Estimates, from a fitted model

For each compound: ML-estimated band gap [eV]; ML-estimated ion-clamped dielectric constant; ML-estimated thermal conductivity [W/(m K)]; ML-estimated melting point [kelvins]; ML-estimated incompressibility [GPa]
RbHo0.15Er0.85ZnTe3 | 1.71 6.4 0.84 1361 22.6
BiAsSe3 | 0.85 17.8 0.62 830 37.9
silver potassium lithium selenide Ag0.4KLi0.6Se | 2.56 4.10 1.01 1010 25.7
indium chromium selenide In0.4Cr0.6Se | 0.69 10.6 1.52 1263 53
ScAsSe4 | 1.28 8.1 1.70 988 28.4
rubidium hafnium copper telluride RbHfCuTe3 | 0.51 9.5 0.72 1261 28.7
K3La0.96Ce0.04P2O8 [P21/m] | 7.61 2.69 1.85 1523 59
VSr2SbO6 | 1.91 4.50 1.99 1882 145
barium beryllium iron oxide BaBe2Fe2O6 | 2.20 4.01 4.35 1712 119
Ca4Gd3PdRh3O15 | 1.10 5.6 2.75 1789 141
KRbIn8S13 | 2.26 5.8 1.35 1181 42.0
Mg2NBr0.95Cl0.05 | 3.66 4.29 4.16 1543 77
Y2Hf0.6Zr0.4S5 | 1.62 7.9 1.17 1846 84
MgCu0.6Rb1.4GeS4 [Pmn2_1] | 2.56 4.07 0.77 1093 34.2
GaC3SeNCl5O | 3.76 2.96 1.11 381 9.3
NaCu2AsSe4 | 1.45 8.7 1.06 776 39.4
NaEuSiS3.85Te0.15 | 1.84 5.3 1.34 1164 36.1
lead barium selenide Pb0.3Ba0.7Se | 1.74 7.4 0.74 1557 38.2
MgSb2Pb2.7Cu0.3O9 | 2.81 4.81 1.95 1439 101
potassium cadmium bromide KCdBr3 [P6_3/mmc] | 4.03 3.32 0.56 711 18.8
AlSbCl6 | 3.92 3.10 0.70 379 9.5
KBiSb2S6 | 1.49 8.6 0.70 869 25.1
Cs2GeS3 | 3.29 3.59 0.79 966 16.1
Cs2S3Sn | 3.03 3.71 0.76 983 15.7
cadmium mercury telluride Cd0.14Hg0.86Te | 0.14 12.9 0.85 919 43.1
Sc(HoH4)3 | 2.25 6.9 4.49 1328 84
PtSe0.9Te0.1 | 0.76 14.6 10.9 1343 94
Y(SbTe2)2 | 0.41 26.5 1.01 1104 37.2
La2Nb2O9Pb | 3.69 5.0 1.29 1747 105
Al0.62Ga0.38N | 4.79 4.45 32.8 2343 204
thallium zinc gallium sulfide TlZn3Ga7S14 | 3.28 5.4 2.05 1321 46.8
calcium magnesium oxide Ca0.47Mg0.53O | 7.05 3.24 14.2 2564 129